Estimated by a model fitted to DFT

zirconium diboride (0001)/palladium tetrafluoride (110) by surrogate r²SCAN+rVV10 (remark: this method failed a lab check: work of separation) → work of interfacial separation 9.41 J/m2